Estimates, from a fitted model

ML-estimated thermal conductivity [W/(cm K)]
CrNa2S4 0.0146
AsCsS2 0.0098
IrPbZr 0.051
EuF7Zr 0.0230
LaS2Tl 0.0122
AsNiTi 0.053
PdNiBi 0.163
Ir5O12Sm3 0.058